Values estimated by a neural network for known or invented materials (not first-principles results).

ML-r²SCAN with HSE06 band edges run on film of HfW2 on O-terminated diamond(110) (remark: this method failed a lab check) finished: φ_Bn = 3.29 eV
ML-r²SCAN with HSE06 band edges run on YC2 on N-terminated diamond(001) (remark: this method failed a lab check) finished: φ_Bn = 3.35 eV